Values estimated by a neural network for possibly hypothetical materials (not first-principles results):

We ran ML-r²SCAN on the Bi impurity in Cu at T = 500 K and found that its free energy of segregation to grain boundaries is -1.0 eV.

We ran ML-r²SCAN on Co in Ru at 600 K and found that its free energy of segregation to grain boundaries is -0.3 eV.